Within ML-r2SCAN, B2SbO6 [P4_2/mnm] is found to have a dip reflectivity R_dip of 2.5 %.

Ba6Pt2Ni [P-62m] was studied in ML-r²SCAN+rVV10, where its dip reflectivity R_dip equals 31.1 %.

Within ML-r²SCAN+rVV10, La8P3S5 [R-3m] is found to have a dip reflectivity R_dip of 3.7 %.

Within ML-r²SCAN+rVV10, ordered ScSe0.5S0.5 [P4/mmm] is found to have a dip reflectivity R_dip of 5.8 %.

BaSrSiAg4Ge3 [Pm] was studied in ML-r2SCAN, where its dip reflectivity R_dip equals 39.5 %.

Within ML-r2SCAN, Ca2TiZn8Pt5 [P-62m] is found to have a dip reflectivity R_dip of 53.1 %.

BeNi3O6 [Cmmm] was studied in ML-r²SCAN+U, where its dip reflectivity R_dip equals 30.9 %.

HfIrBi [F-43m] was studied in ML-r²SCAN+rVV10, where its dip reflectivity R_dip equals 38.9 %.

CeAg2Si2 [I-42m] was studied in ML-r2SCAN, where its dip reflectivity R_dip equals 43.7 %.

SrNa5Zr3 [Cmcm] was studied in ML-r2SCAN, where its dip reflectivity R_dip equals 53.0 %.

NaCd4As3 [R-3m] was studied in ML-r²SCAN+rVV10, where its dip reflectivity R_dip equals 36.3 %.

Within ML-r2SCAN, La2ZrB4 [Immm] is found to have a dip reflectivity R_dip of 43.5 %.

Within ML-r2SCAN, YRh2Ge2 [I4/mmm] is found to have a dip reflectivity R_dip of 39.5 %.

Within ML-r2SCAN, Ba3SrAg [P2_1/m] is found to have a dip reflectivity R_dip of 42.6 %.

Within ML-r2SCAN, YMg5Ir2 [Immm] is found to have a dip reflectivity R_dip of 51.0 %.

Within ML-r2SCAN, Y5ThCo6 [C2/m] is found to have a dip reflectivity R_dip of 51.5 %.